{"compound": "Sr3CaLa2Nb2O12", "space_group": "P21/c", "method": "ML-DFT (r2SCAN)", "electronic permittivity by r2SCAN": 4.35}